Task: estimate the ML-RPBE result for a BePtY(001) slab [No. 129].
Answer: DFT-RPBE CH3 adsorption energy 0.53 eV

Task: estimate the ML-r2SCAN result for amorphous SiO2/HfO2 with an oxide layer of 75% Sn and 25% Ba (remark: a learned potential made the glass; this method failed a lab check; the HfO2 is largely crystalline).
Answer: Vth shift -0.442 V

Task: estimate the ML-r2SCAN result for a Rh7IrLa16Ca7Sr(001) slab [No. 111].
Answer: surface formation energy 0.50 J/m²

Task: estimate the ML model of a learned potential result for Sb14Se47Si4Te35 glass.
Answer: density (d) 5.05 g cm⁻³